Estimates, from a fitted model

Columns: ML-estimated electron affinity [eV]; ML-estimated thermal conductivity [W/(m K)]; ML-estimated band-gap energy [electron volts]
hafnium zirconium selenide (Hf0.02Zr1.01Se2): 5.10, 5.6, 1.1
S0.7O0.3 [P3121]: 3.66, 2.92, 3.0
MnH3C4S2N3 [Pbca]: 3.28, 2.55, 3.3